Estimates for ideal, clean interfaces

Task: estimate the ML-estimated r²SCAN+rVV10 result for the cubic CdO (100)/monoclinic BiVO$_4$ (010) interface.
Answer: W$_{sep}$ 0.75 J m⁻²

Q: What does ML-estimated r²SCAN+rVV10 give for Pbca HfO2(010) on Pnma Cs2S(100)?
A: The W$_{sep}$ is 0.58 J m⁻².

Task: estimate the ML-estimated r²SCAN+rVV10 result for the cubic TiRu (100)/orthorhombic FeAs$_2$ (101) interface (remark: this method failed a lab check: work of separation).
Answer: W$_{sep}$ 4 J m⁻²

Q: What does ML-estimated r²SCAN+rVV10 give for the hexagonal Tc (10$\bar{1}$0)/tetragonal CuAlTe$_2$ (110) interface (remark: this method failed a lab check: work of separation)?
A: The W$_{sep}$ is 2.11 J m⁻².

Task: estimate the ML-estimated r²SCAN+rVV10 result for Rh(111) on WO2(111) (tugarinovite structure) (remark: this method has passed no lab check, and failed one on pairs that react).
Answer: W$_{sep}$ 2.53 J m⁻²

Task: estimate the ML-estimated r²SCAN+rVV10 result for V (110) on a SiO$_2$ (001) (α-cristobalite type) substrate (remark: this method failed a lab check: a work of adhesion's change between two substrates).
Answer: W$_{sep}$ 3.17 J m⁻²

Task: estimate the ML-estimated r²SCAN+rVV10 result for the orthorhombic Rh$_2$S$_3$ (100)/cubic GeTe (100) interface.
Answer: W$_{sep}$ 1.2 J m⁻²

Task: estimate the ML-estimated r²SCAN+rVV10 result for P4/nmm SmSF(001) on Fm-3m BaTe(100).
Answer: W$_{sep}$ 0.35 J m⁻²

Task: estimate the ML-estimated r²SCAN+rVV10 result for the hexagonal Sr (10$\bar{1}$0)/tetragonal Ba$_3$SiO$_5$ (001) interface (remark: this method failed a lab check: work of separation).
Answer: W$_{sep}$ 0.71 J m⁻²

Q: What does ML-estimated r²SCAN+rVV10 give for Pnma BaI2(001) on Pnma BaSi2O5(100)?
A: The W$_{sep}$ is 0.4 J m⁻².

Q: What does ML-estimated r²SCAN+rVV10 give for Cmcm ZrSi(010) on Fd-3m LaNi2(111)?
A: The W$_{sep}$ is 2.39 J m⁻².

Q: What does ML-estimated r²SCAN+rVV10 give for P63/m Nb3S4(10-10) on P-31m CdAs2O6(10-12) (remark: this method failed a lab check: work of separation)?
A: The W$_{sep}$ is 1.79 J m⁻².

Q: What does ML-estimated r²SCAN+rVV10 give for the cubic TaIr$_3$ (100)/orthorhombic Cr$_3$C$_2$ (001) interface?
A: The W$_{sep}$ is 6.16 J m⁻².

Task: estimate the ML-estimated r²SCAN+rVV10 result for Pm-3n Mo3Si(111) on Fm-3m Al(111).
Answer: W$_{sep}$ 3.9 J m⁻²

Task: estimate the ML-estimated r²SCAN+rVV10 result for the cubic NdPt$_2$ (110)/hexagonal Pm (0001) interface.
Answer: W$_{sep}$ 3.2 J m⁻²

Q: What does ML-estimated r²SCAN+rVV10 give for P63/mmc Mg(10-10) on C2/m CuNbO3(021) (remark: this method failed a lab check: work of separation)?
A: The W$_{sep}$ is 1.74 J m⁻².

Q: What does ML-estimated r²SCAN+rVV10 give for the cubic YH$_2$ (110)/orthorhombic BiVO$_4$ (010) interface (remark: this method failed a lab check: work of separation)?
A: The W$_{sep}$ is 1.89 J m⁻².

Task: estimate the ML-estimated r²SCAN+rVV10 result for the tetragonal In (110)/cubic ZrB$_{12}$ (100) interface.
Answer: W$_{sep}$ 2.04 J m⁻²

Q: What does ML-estimated r²SCAN+rVV10 give for Fm-3m Co2MnSi(111) on C2/m Ni3Sn4(100)?
A: The W$_{sep}$ is 3.68 J m⁻².

Q: What does ML-estimated r²SCAN+rVV10 give for Ti (0001) on a delafossite-structured PtCoO$_2$ (11$\bar{2}$0) substrate (remark: this method has passed no lab check, and failed one on pairs that react)?
A: The W$_{sep}$ is 5.2 J m⁻².

Q: What does ML-estimated r²SCAN+rVV10 give for the cubic TiIr$_3$ (100)/cubic TmMg (100) interface?
A: The W$_{sep}$ is 4.73 J m⁻².

Task: estimate the ML-estimated r²SCAN+rVV10 result for the hexagonal NiSb (10$\bar{1}$0)/rhombohedral InF$_3$ (01$\bar{1}$2) interface (remark: this method failed a lab check: work of separation).
Answer: W$_{sep}$ 0.63 J m⁻²

Task: estimate the ML-estimated r²SCAN+rVV10 result for the orthorhombic Fe$_3$Al$_2$Si$_4$ (010)/cubic Co$_2$MnAl (110) interface.
Answer: W$_{sep}$ 3.43 J m⁻²

Q: What does ML-estimated r²SCAN+rVV10 give for Cu$_3$Au (111) on a CrB-structured YSi (111) substrate (remark: this method has passed no lab check, and failed one on pairs that react)?
A: The W$_{sep}$ is 2.34 J m⁻².